Rough figures, taken from calculations and perturbed at random

Al2O3 [R-3c], As migration by the interstitial mechanism, corundum, charge +5 / approximate r2SCAN (remark: r2SCAN's barrier changed by +0.56 eV from the smaller supercell to the larger, so it may not be converged in the cell's size) / kinetic barrier to long-range diffusion (in all three dimensions) 4.15 eV